Surrogate-model predictions

crystal; method; remark; work of separation [J/m²]
fcc Cu(111) grown on tetragonal FeGa3(101); surrogate r²SCAN+rVV10; this method failed a lab check: work of separation; 2.7
cubic MgAu(110) grown on fcc Rh(111); surrogate r²SCAN+rVV10; -; 3.1
cubic ZnSe(100) grown on orthorhombic SrSnO3(101); surrogate r²SCAN+rVV10; -; 1.1
trigonal Ta2C(0001) grown on tetragonal Na2HgO2(001); surrogate r²SCAN+rVV10; this method failed a lab check: work of separation; 0.4
orthorhombic CuTe(001) grown on trigonal Li2ZrF6(20-21); surrogate r²SCAN+rVV10; this method failed a lab check: work of separation; 0.1
C2/m NbSb2(10-1) on P4/nmm BaHI(001); surrogate r²SCAN+rVV10; this method failed a lab check: work of separation; 0.3
fcc Pd(100) grown on cubic AlAs(100); surrogate r²SCAN+rVV10; this method failed a lab check: work of separation; 3.6
AuCu3-type TmIn3(100) grown on trirutile MgSb2O6(100); surrogate r²SCAN+rVV10; this method failed a lab check: work of separation; 3.1
rhombohedral NaNO3(10-14) grown on tetragonal Ba4Sb2O(001); surrogate r²SCAN+rVV10; -; 0.5
hexagonal YGa2(10-11) grown on hexagonal Pt2Ge(10-11); surrogate r²SCAN+rVV10; -; 3
Sr(001) on Sc-ended ScB2(11−21) (aluminium diboride structure); surrogate r²SCAN+rVV10; this method has passed no lab check, and failed one on pairs that react; 1.2
cubic GaP(100) grown on tetragonal AgAuF4(100); surrogate r²SCAN+rVV10; -; 2.7
tetragonal MnPd(001) grown on cubic PrN(100); surrogate r²SCAN+rVV10; this method failed a lab check: work of separation; 2.1
L10 NbIr(101) grown on ilmenite-type CaSnO3(10-14); surrogate r²SCAN+rVV10; this method failed a lab check: work of separation; 2.1
orthorhombic Zr3AlN(021) grown on hcp Tl(10-10); surrogate r²SCAN+rVV10; -; 2
cubic Nb3Al2C(110) grown on cubic LaNi2(110); surrogate r²SCAN+rVV10; -; 3.6
Pm-3m ZrRu(110) on Fm-3m Ir2P(100); surrogate r²SCAN+rVV10; -; 5.2
tetragonal Ta2B(101) grown on monoclinic CoGe(100); surrogate r²SCAN+rVV10; -; 4.4
P4/mbm V3B2(100) on P-3m1 TiS2(0001); surrogate r²SCAN+rVV10; this method failed a lab check: work of separation; 2.7
CsCl-type TmTl(110) grown on rhombohedral B6P(10-11); surrogate r²SCAN+rVV10; this method failed a lab check: work of separation; 3
Pm-3m TiRe(110) on P42/mnm RuO2(110); surrogate r²SCAN+rVV10; -; 4.6
B2 TiRe(100) grown on fluorite-type PtIn2(110); surrogate r²SCAN+rVV10; -; 3.2
orthorhombic ScSi(010) grown on orthorhombic BaB2Se6(001); surrogate r²SCAN+rVV10; this method failed a lab check: work of separation; 1.5
fcc Rh(110) grown on cubic Pd16S7(110); surrogate r²SCAN+rVV10; -; 3.7